Surrogate-model predictions

crystal  functional  remark  work of separation (WoS) [J m⁻²]
P2/c ZnWO4(010) on Pbcn AlTaO4(010)  ML-estimated r2SCAN+rVV10  -  1.6
MgB₂(101̄1) [P6/mmm]/AgI(111)A [F4̄3m]  ML-estimated r2SCAN+rVV10  this method failed a lab check: work of separation  0.8
Pt₆Si₅(001) [P2₁/m]/NaYS₂(0001) [R3̄m]  ML-estimated r2SCAN+rVV10  this method failed a lab check: work of separation  0.6
P63/mmc Be(10-11) on P-3m1 CaZn2As2(10-11)  ML-estimated r2SCAN+rVV10  this method failed a lab check: work of separation  1.1